Machine-learning estimates, not calculations

* HfZrO4 (hafnium zirconium oxide) [Pc], vacancy-hafnium pair (V(O)–Hf(i)), an ordered alloy: surrogate DFT-HSE06 pairing energy (neutral pair from neutral constituents, > 0 is attractive) 1.69 eV